ML-r2SCAN+rVV10 gives the K (110)/TaN (10−11) (ε-TaN structure) interface (remark: this method failed a lab check) an interfacial cleavage energy of 1.0 J/m2.

ML-r2SCAN+rVV10 gives Tl(0001) on Al2O3(100) (β-gallia structure) (remark: this method failed a lab check) an interfacial cleavage energy of 0.4 J/m2.